Estimated by a model fitted to DFT

With ML-r2SCAN+rVV10, we obtain for I-42d MgGeAs2 (110) on a P6_3/mmc MoS2 (0001) substrate a work of separation of 0.24 J m-2.

Calculations on F-43m BN(100) on Pnna GeAsSe(001) with ML-r2SCAN+rVV10 yield a work of separation of 0.55 J m-2.

Calculations on R-3m Sb (0001) on an I4_1/a CaWO4 (112) substrate with ML-r2SCAN+rVV10 (remark: this method failed a lab check: work of separation) yield a work of separation of 0.34 J m-2.

Calculations on Fm-3m LaSb(100) on P63/mmc Pt2Si3(0001) with ML-r2SCAN+rVV10 yield a work of separation of 1.91 J m-2.

With ML-r2SCAN+rVV10, we obtain for P6_3/mmc Li3As (0001) on a P2_1/c TaON (100) substrate a work of separation of 1.07 J m-2.

With ML-r2SCAN+rVV10, we obtain for Fm-3m Cu (100) on an I4/m Nb4N5 (100) substrate a work of separation of 2.1 J m-2.

Calculations on Pm-3m HoHg(100) on P4/mmm CoPt(001) with ML-r2SCAN+rVV10 yield a work of separation of 4.25 J m-2.

With ML-r2SCAN+rVV10, we obtain for Pm-3m ErMg(100) on F-43m InP(100) (remark: this method failed a lab check: work of separation) a work of separation of 3.13 J m-2.

Calculations on Im-3m Mo (111) on an I4/mmm Bi2O2Se (103) substrate with ML-r2SCAN+rVV10 (remark: this method failed a lab check: work of separation) yield a work of separation of 2.28 J m-2.

With ML-r2SCAN+rVV10, we obtain for P42/nmc ZrO2(100) on Pnma Sr3SiO(100) a work of separation of 1.07 J m-2.

Calculations on Cmcm ZrSi (001) on a P-3m1 MgCl2 (0001) substrate with ML-r2SCAN+rVV10 (remark: this method failed a lab check: work of separation) yield a work of separation of 0.3 J m-2.

With ML-r2SCAN+rVV10, we obtain for R-3m Bi3Se4 (0001) on a P-3m1 ZrS2 (0001) substrate (remark: this method failed a lab check: work of separation) a work of separation of 0.27 J m-2.